README: all listed values are machine-learned estimates of what the stated method would give and should not be cited as calculations or measurements. Some random noise has been added.

When the Ti interstitial at the plane of contact between NiSi$_2$ and SiGe (001) (remark: an idealized interface) is treated with ML-predicted r2SCAN meta-GGA, the segregation energy (minimum dopant energy over interface sites minus its energy within the semiconductor) is about -2.3 eV.
With ML-predicted r2SCAN meta-GGA, the best-site segregation energy (interface minus semiconductor interior) for a substitutional S atom at the Si (111) face beneath a layer of Pt$_2$Sn$_3$ (relaxed from COD 1522860) (remark: an idealized interface) is -1.3 eV.
Checked the ML-predicted r2SCAN meta-GGA dopant segregation energy for Tl on Ge (111) with O at an interstitial site at the interface (remark: an idealized interface) and got about -0.9 eV.
In the ML-predicted r2SCAN meta-GGA description of the Be-on-Si substitution at the interface between RuO$_2$ and SiGe (001) (remark: an idealized interface), the segregation energy (final minus initial energy as the dopant leaves the semiconductor interior for the best interface site) is about -0.56 eV.
For the interface segregation energy of In on a host lattice site located at the Ge (110)/Ti$_5$Si$_3$ boundary (remark: an idealized interface), ML-predicted r2SCAN meta-GGA yields about -0.95 eV.
[ML-predicted r2SCAN meta-GGA] The interfacial segregation energy (energy at the preferred interface site, taking the semiconductor interior as zero) for one Zn atom in place of a host Si atom at the interface of Gd$_3$Si$_5$ on SiGe (110) (remark: an idealized interface) is -1.29 eV.
Estimated segregation energy (negative when the best interface site is more stable than a site inside the semiconductor) for the Ge-on-Si substitution at the interface of Si (001) with an overlayer of Sn (remark: an idealized interface) (ML-predicted r2SCAN meta-GGA): -0.5 eV.
For interstitial F at the alpha-FeSi$_2$ (tetragonal)/SiGe (001) interface (remark: an idealized interface), the interfacial segregation energy at the ML-predicted r2SCAN meta-GGA level of theory is -2.9 eV.
When an interstitial Zr atom at the Si (111) face beneath a layer of Rh$_2$Si (remark: an idealized interface) is treated with ML-predicted r2SCAN meta-GGA, the best-site segregation energy is -3.45 eV.
As for a substitutional Zn atom at the interface between YZn and Si (001) (remark: an idealized interface), the bulk-to-interface transfer energy (dopant energy at the best interface site minus that in the semiconductor) with ML-predicted r2SCAN meta-GGA comes out at -1.9 eV.
The ML-predicted r2SCAN meta-GGA data give the best-site segregation energy for one vanadium atom in an interstitial position at the interface that Si (110) forms with Hf (remark: an idealized interface) as about -2.81 eV.
The value we adopt for the ML-predicted r2SCAN meta-GGA segregation energy (dopant energy at the best interface site minus that inside the semiconductor) of an extra S atom between lattice sites sitting between the Pt$_2$Ge film and the Si (001) surface (remark: an idealized interface) is -2.68 eV.
Our ML-predicted r2SCAN meta-GGA estimate of the segregation energy (best interface site versus semiconductor bulk, negative values favour pile-up) for interstitial Cl at the buried interface of a-Zr$_{0.8}$Sc$_{0.2}$O$_{1.9}$-covered Ge (001) (remark: an idealized interface; a learned potential made the glass) is about -3.1 eV.
In the ML-predicted r2SCAN meta-GGA description of an extra B atom between lattice sites at the interface between Re and Si (111) (remark: an idealized interface), the minimum segregation energy (interface minus semiconductor interior, at the most favourable site) is about -3.4 eV.
We consider S at an interstitial site where Au (fcc) meets SiGe (110) (remark: an idealized interface), for which the ML-predicted r2SCAN meta-GGA interfacial dopant segregation energy is -2.5 eV.
System: one H atom in an interstitial position where SrSi meets Si (110) (remark: an idealized interface); functional: ML-predicted r2SCAN meta-GGA; bulk-to-interface segregation energy: about -1.2 eV.
